Estimated by a model fitted to DFT

With surrogate r2SCAN+rVV10, we obtain for F-43m CuCl(110) on R-3m Bi2GeTe4(0001) an ideal work of separation (W_sep) of 0.26 J m-2.
With surrogate r2SCAN+rVV10, we obtain for Ag(001) deposited on BaO-terminated cubic perovskite-structured BaZrO3(001) (remark: this method failed a lab check: a work of adhesion's change between two substrates) a separation work of 0.61 J m-2.
With surrogate r2SCAN+rVV10, we obtain for P63/mcm Sc5Ge3(0001) on R-3 MgTiO3(0001) (remark: this method failed a lab check: work of separation) an ideal work of separation (W_sep) of 1.98 J m-2.
Calculations on V2B3(010) [Cmcm] with an AuSn4(010) [Ccce] overlayer with surrogate r2SCAN+rVV10 yield an ideal work of separation (W_sep) of 3.09 J m-2.
With surrogate r2SCAN+rVV10, we obtain for BiOBr(001) [P4/nmm] with a PbI2(0001) [P6_3mc] [4H polytype] overlayer an ideal work of separation (W_sep) of 0.19 J m-2.
With surrogate r2SCAN+rVV10, we obtain for CaGa4O7(20-1) [C2/c] with an Au(111) [Fm-3m] overlayer (remark: this method failed a lab check: work of separation) an ideal work of separation (W_sep) of 0.69 J m-2.
With surrogate r2SCAN+rVV10, we obtain for CuBS2(110) [I-42d] with a ZrB2(0001) [P6/mmm] overlayer (remark: this method failed a lab check: work of separation) an ideal work of separation (W_sep) of 2.73 J m-2.
With surrogate r2SCAN+rVV10, we obtain for MoSe2(0001) [P6_3/mmc] with a KLuS2(0001) [R-3m] overlayer an ideal work of separation (W_sep) of 0.28 J m-2.
With surrogate r2SCAN+rVV10, we obtain for Pnma YF3(010) on F-43m InSb(100) an ideal work of separation (W_sep) of 0.28 J m-2.
Calculations on ZnTe(111)B [F-43m] with a CaAgAs(10-10) [P-62m] overlayer with surrogate r2SCAN+rVV10 yield an ideal work of separation (W_sep) of 1.03 J m-2.
Calculations on La(001) deposited on TaN-terminated TaN(10−11) (tungsten carbide type) with surrogate r2SCAN+rVV10 (remark: this method has passed no lab check, and failed one on pairs that react) yield a separation work of 3.01 J m-2.
With surrogate r2SCAN+rVV10, we obtain for Ti2GaC(0001) [P6_3/mmc] with a NiB(010) [Cmcm] overlayer an ideal work of separation (W_sep) of 4.67 J m-2.